These calculated values have been blurred a little, so none is exact

When the V_Hf-Li_i pair in monoclinic HfO2 [P21/c] is calculated with approximate HSE06 (remark: the atom fills the vacancy), the transition level for -1/-3 relative to the VBM is 1.68 eV.
When Mg on Zr's site next to Si on Zr's site in monoclinic ZrO2 is calculated with approximate HSE06 (remark: some electrons of Mg_Zr–Si_Zr(-3) may be the host's own), the thermodynamic charge transition level (-2/-3) from the valence band is 5.01 eV.
We ran approximate HSE06 on a nearest-neighbor pair of Sn in place of one Ga atom and a N atom occupying an O site in crystalline InGaZnO4, with Ga and Zn ordered in rows and found that its thermodynamic +1/0 level above the valence band is 1.25 eV.
When Cu substituting for Ga adjacent to the As vacancy in zinc-blende GaAs is calculated with approximate HSE06 (remark: the host may rearrange around Cu_Ga–v_As(-3)), the -1/-3 ionization level above the VBM is 0.91 eV.
When a complex of Ti substituting for Al and Zr on the Al site in wurtzite AlN is calculated with approximate HSE06, the -1/-2 ionization level above the VBM is 5.18 eV.
We ran approximate HSE06 on the Ga monovacancy in the first coordination shell of a single Te atom replacing As in In0.5Ga0.5As, with In and Ga in alternate (001) planes (the real alloy is mostly random) and found that its ε(-1/-2) referenced to the valence band edge is 0.96 eV.
When Ge in place of one Si atom next to an O vacancy in α-quartz SiO2 is calculated with approximate HSE06, the energy of the 0/-1 transition above the valence band top is 6.79 eV.
When F on O's site next to interstitial H in rhombohedral LaAlO3 is calculated with approximate HSE06, the transition level above valence band (+2/0) is 4.21 eV.
When a complex of a single Si vacancy and Ga on the Si sublattice at nearest-neighbour separation in silicon is calculated with approximate HSE06 (remark: at or just beyond a band edge in HSE06), the ε(-1/-2) above the valence band maximum is 1.15 eV.
We ran approximate HSE06 on a nearest-neighbor pair of a V_Sb vacancy and a Zn_Ga substitution in zinc-blende GaSb [F-43m] and found that its +2/0 charge-state transition energy above the VBM is -0.49 eV.
We ran approximate HSE06 on the N_O-V_Mg complex in rock-salt MgO (remark: N_O–v_Mg can rearrange into a lower defect) and found that its transition level above valence band (-2/-3) is 4.76 eV.
When one H atom in an interstitial position adjacent to an empty F lattice site in fluorite CaF2 is calculated with approximate HSE06 (remark: the atom fills the vacancy; at or just beyond a band edge in HSE06), the transition level above valence band (0/-2) is 9.34 eV.
We ran approximate HSE06 on In occupying one Ga site paired with Cd occupying one Ga site at nearest-neighbour distance in wurtzite GaN [P63mc] and found that its +1/0 level relative to the VBM is 0.13 eV.
When the Al_Ge-S_Ge complex in diamond-cubic Ge is calculated with approximate HSE06, the location of ε(0/-1) above the valence band edge is 1.2 eV.
When one Al atom in place of a host C atom adjacent to one P atom in place of a host C atom in C [Fd-3m] is calculated with approximate HSE06, the thermodynamic charge transition level (+2/+1) from the valence band is -0.14 eV.
When fluorine on the oxygen site in α-Al2O3 is calculated with approximate HSE06, the transition level above valence band (+1/-1) is 7.46 eV.
When an extra, interstitial oxygen atom next to an oxygen atom at an interstitial site in hexagonal La2O3 is calculated with approximate HSE06, the thermodynamic charge transition level (+2/0) from the valence band is 1.3 eV.
When a vacancy on the C site next to interstitial H in 4H-SiC is calculated with approximate HSE06, the (0/-1) level measured from the valence band maximum is 2.72 eV.
We ran approximate HSE06 on Al on Sc's site next to a vacancy of Sc in bixbyite Sc2O3 (remark: the host may rearrange around Al_Sc–v_Sc(+1)) and found that its ε(+1/0) − E_V is 0.15 eV.
When Sr on the Hf sublattice next to Al on the Hf sublattice in Hf0.5Zr0.5O2 in hafnia's polar orthorhombic form, with Hf and Zr in alternate (001) planes is calculated with approximate HSE06 (remark: the host may rearrange around Al_Hf–Sr_Hf(-1)), the ε(-1/-3) − E_V is 2.55 eV.
When a complex of a vacancy on the O sublattice and one Fe atom in place of a host Ti atom at nearest-neighbour separation in tetragonal SrTiO3 is calculated with approximate HSE06 (remark: sensitive to the host's soft mode; the perfect host can distort, which the reference lacks), the +4/+3 ionization level above the VBM is 0.33 eV.
When P at a site normally held by Si paired with P on the Si sublattice at nearest-neighbour distance in ZrSiO4 [I41/amd] is calculated with approximate HSE06, the ε(+2/0) referenced to the valence band edge is 5.02 eV.